Task: estimate the ML-DFT (r2SCAN) result for RbMnO2 in P-1.
Answer: shear modulus G 22.6 GPa

Q: What does ML-DFT (r2SCAN) give for Ga4SiC2Se in P-6m2?
A: The shear modulus G is 58 GPa.